In place of calculations or measurements, all entries below give a machine-learned model's estimate of what the named method would yield. Some random noise has been added.

The table lists the ML-estimated r2SCAN+rVV10 impurity-modified work of separation for Ag(111) bonded to Ti5Si3(10-10) (Mn5Si3 structure) with 13.9 atoms/nm² of O in between (remark: this method has passed no lab check, and failed one on pairs that react) as about 0.8 J/m².
In this work, the relaxed separation energy per unit area for a film of W(110) on Ti-ended Ti5Si3(0001) (Mn5Si3 structure) with O at 0.87 monolayer coverage at the interface (remark: this method has passed no lab check, and failed one on pairs that react) at the ML-estimated r2SCAN+rVV10 level is about 1.78 J/m².
When Au(111) in contact with YOF(0001) (rhombohedral oxyfluoride structure) across an interface containing 2.0 atoms/nm² of F (remark: this method failed a lab check: a work of adhesion's change between two substrates) is treated with ML-estimated r2SCAN+rVV10, the relaxed separation work is 0.6 J/m2.
Density functional theory with ML-estimated r2SCAN puts the relaxed work of separation (impurity left on the energetically preferred surface) for the In(101)/fluorite-type NiSi2(110) boundary decorated with C at 0.90 monolayer coverage (remark: not checked against measurements) at 0.8 J/m2.
[ML-estimated r2SCAN] The interfacial work of separation (both surfaces relaxed, impurity retained by the one that binds it more strongly) for the Cu(001)/W5Si3-type W5Si3(101) boundary decorated with Cl at 7.7 atoms per nm² (remark: not checked against measurements) is 0.7 J/m2.
For the Nb(110)-on-Zr-ended orthorhombic perovskite-type CaZrO3(010) interface carrying 1.2e15 S atoms per square centimetre (remark: not checked against measurements), we find the ML-estimated r2SCAN relaxed adhesion energy (work per area to split the interface, minimized over which surface keeps the impurity) to be 0.5 J/m².
In the case of the Pt(001)/Pd-ended delafossite-type PdCoO2(0001) junction incorporating an amount of O equivalent to 0.91 ML (remark: this method has passed no lab check, and failed one on pairs that react), the relaxed separation energy per unit area from ML-estimated r2SCAN+rVV10 is 3.1 J/m².
Evaluating the interfacial work of separation (both surfaces relaxed, impurity retained by the one that binds it more strongly) for a layer of Ir(111) on a substrate of ZrO2(-111) (baddeleyite structure) with Mg at an areal density of 4.5 nm^-2 sandwiched between them (remark: this method failed a lab check: a work of adhesion's change between two substrates) with ML-estimated r2SCAN+rVV10 gives 1.81 J/m².
Checked the ML-estimated r2SCAN relaxed adhesion energy (work per area to split the interface, minimized over which surface keeps the impurity) for the Bi(0001)/Sc-ended ScB2(0001) (aluminium diboride structure) interface with 9.9e14 O atoms per square centimetre (remark: not checked against measurements) and got 0.3 J/m2.
